Surrogate-model predictions

According to estimated HSE06, the Cr interstitial as a nearest neighbour of Co at an interstitial site in silicon has a binding energy of the complex formed via Co_i(+1) + Cr_i(+1) → Co_i–Cr_i(+2) of -0.09 eV. At the ML-predicted HSE06 level, F_Te + V_Te complex, q = +3 in CdTe (zinc-blende) shows a kinetic barrier to long-range diffusion of 1.12 eV. According to ML-HSE06, the 1NN complex of one S atom in place of a host C atom with interstitial Li in diamond has a complex binding energy for total charge 0 of 2.78 eV. According to ML-HSE06, O occupying one Hf site as a nearest neighbour of one Li atom in an interstitial position in monoclinic HfO2 (P21/c) has a binding energy (positive if they attract) (O_Hf(-4) + Li_i(-1) → O_Hf–Li_i(-5)) of 2.25 eV.